Estimates, from a fitted model

# ML-estimated band-gap energy [eV]; ML-estimated elastic modulus [GPa]
Bi1.6Sb0.4O3: 2.75 70
CdTeSe3 (Pnma, no. 62): 1.39 39.5
ScSi2AgS6: 2.34 54
Sc0.04Y0.96N: 1.74 302
Mg0.9Zn0.1WO4: 4.10 169
ZrNbN3: 1.55 291
CsSnCl2.6Br0.4: 2.57 25.6
V1.92P0.08O3: 0.48 214